monolayer Bi2Te3 on Ag(100); ML-r2SCAN+rVV10; unrelaxed work of separation 0.82 J/m²
AsSe₂ (C2/m), arsenic-on-selenium antisite defect (AsSe); an ML model of the study of a defect (r2SCAN+rVV10, against HSE06's band edges) (remark: further charges may be stable); defect's formation energy in mid-gap, under the growth that favours it 0.63 eV
strontium neodymium manganese sulfide (SrNd₂MnS₅) (I4/mcm); ML-r2SCAN and PBEsol+U; static dielectric constant 23.7
Fe2MnMoO6 (Fm-3m), (211) surface, from the bulk band edges; ML-r2SCAN+U; ionization potential 5.52 eV
brownmillerite Sr₂ScGaO₅; ML-r2SCAN meta-GGA; shear modulus 64 GPa
iron gallium boride (Fe₃GaB₂) (P6/mmm); ML-r2SCAN meta-GGA; formation energy -0.10 eV per atom
ordered Ba₂.₅Sr₀.₅Au₂ (C2/m); ML-r2SCAN meta-GGA; plasma frequency 2.34 eV
Mn₂AlFeRh₂O₈ (Pc); ML-r2SCAN+U; bulk modulus 195 GPa